ML-r²SCAN+rVV10 gives amorphous SiN:H (30 at.% Si, 39 at.% N and 31 at.% H, mass density 2.244 g cm⁻³) (remark: a learned potential made the glass) a formation energy of -0.7 eV/atom.
ML-r²SCAN predicts that tetragonal Ga3MnMg4 (P4/mmm, #123) has a bulk modulus of 55 GPa.